Machine-learning estimates, not calculations

| Formula | Theory | Interface separation energy [J/m²] |
|---|---|---|
| Au(100) [Fm3̄m] on Y₃Ge₅(001) [Fdd2] | ML-estimated r2SCAN+rVV10 | 2.5 |
| Pm-3m ScPd3(111) on P6/mmm YCo5(0001) | ML-estimated r2SCAN+rVV10 | 3.8 |